# A fitted model's guesses for real and hypothetical materials (not simulated directly)

Calculations on KErTh2O6 [P-3m1, trigonal] with ML-r2SCAN meta-GGA yield a modulus of elasticity in tension of 126 GPa.
With ML-r²SCAN+rVV10, we obtain for CsCuRhBr6 [P-1, triclinic] a ΔE to next VB (same spin) of 0.04 eV.
With ML-r2SCAN meta-GGA, we obtain for AuZrN [I4/mmm, tetragonal] a ħω of the lowest plasmon of 12 eV.
With ML-r²SCAN+rVV10, we obtain for a Ca (111)/CaMoO4 (112) stack (remark: this method failed a lab check) a Wad (capped at 2γ_metal) of 1.0 J/m^2.
Calculations on Sr2MnC [I-42d, tetragonal] with ML-r2SCAN meta-GGA yield a 400–700 nm absorption cross section per volume of a sphere in water in the small-particle limit of 31 μm²/μm³.
With ML-r²SCAN+SOC, we obtain for C30H20Hg3N14S12 [P-1, triclinic] a k-linear spin-splitting coefficient of the valence band of 0.000 eV Å.
With ML-r2SCAN meta-GGA, we obtain for AuZrTe2 [I-42d, tetragonal] a V/N of 29 A^3/atom.
With ML-r²SCAN+rVV10, we obtain for CaSi2Se5 [Cmce, orthorhombic] (T/K = 300) a phononic part of the thermal conductivity of 0.8 W m-1 K-1.